This document contains no calculations or measurements, only machine-learned estimates of what each named method would give. Some random noise has been added.

Note on the N_S substitutional defect and a single Mo atom replacing W side by side in WS2 (P63/mmc): defect binding energy (pair and separate parts all uncharged, positive means bound) with ML-estimated HSE06 is about 0.15 eV.
Turning to the Mo_B substitutional defect directly beside substitutional Br on the N site in cubic BN, the ML-estimated HSE06 binding energy (separated minus paired, all defects neutral) amounts to 0.04 eV.
System: a complex of one Ti atom in place of a host W atom and Ta substituting for W at nearest-neighbour separation in monolayer WSe2; functional: ML-estimated HSE06; neutral-pair binding energy (positive when the pair is more stable than its separate neutral parts): 0.9 eV.
For θ-Al2O3 with the Ru_i defect sitting right next to the Na interstitial, the complex binding energy (sum of the two neutral formation energies minus that of the neutral pair) at the ML-estimated HSE06 level of theory is 0.74 eV.
The neutral complex binding energy for the nearest-neighbour pair of interstitial H and a single Bi atom replacing O in wurtzite BeO, according to ML-estimated HSE06, is about 3.83 eV.
If ML-estimated HSE06 is used for Br substituting for O and one Pt atom in place of a host Si atom on neighbouring sites in hafnon, HfSiO4, the resulting pair binding strength (energy by which the neutral pair lies below its separate neutral constituents) is 6.89 eV.
For reference, the ML-estimated HSE06 pairwise binding energy for a defect pair in monolayer MoSe2 with the B_Mo substitutional defect next to an extra Au atom on the monolayer (remark: all defects neutral) is 1.97 eV.
Modelling a pair of adjacent defects in rhombohedral LaAlO3 comprising an interstitial Cu atom and an extra Li atom between lattice sites with ML-estimated HSE06, one finds that the neutral binding energy (referenced to the two isolated neutral defects, positive if pairing is favoured) is 0.76 eV.
The entry for an extra vanadium atom between lattice sites paired with Br on the O sublattice at nearest-neighbour distance in In2O3 (remark: all defects neutral) records the ML-estimated HSE06 defect-defect binding energy as -1.1 eV.
For the Fe-on-Cd substitution next to an empty Cd lattice site in zinc-blende CdTe, we find the ML-estimated HSE06 pair binding energy (energy of the isolated neutral defects minus that of the neutral pair) to be 1.0 eV.
The ML-estimated HSE06 data give the binding energy for a single O vacancy as a nearest neighbour of Bi at a site normally held by Ti in anatase TiO2 (remark: all defects neutral) as 2.4 eV.
For reference, the ML-estimated HSE06 pair binding strength (energy by which the neutral pair lies below its separate neutral constituents) for substitutional Se on the As site with the B-on-Ga substitution as its nearest neighbour in InGaAs2 is 0.2 eV.
Checked the ML-estimated HSE06 neutral-pair binding energy (positive when the pair is more stable than its separate neutral parts) for the C_O substitutional defect adjacent to one Sb atom in place of a host Zn atom in wurtzite ZnO and got 3.66 eV.
At the ML-estimated HSE06 level, the binding energy for the nearest-neighbour configuration of Bi substituting for O and one Si atom in place of a host La atom in La2O3 (P-3m1) (remark: all defects neutral) is 4.3 eV.
